Estimated by a model fitted to DFT

- 3C-SiC, Co_Si-P_Si pair: estimated HSE06 (remark: shallow levels aren't counted) +1/0 ionization level above the VBM 0.86 eV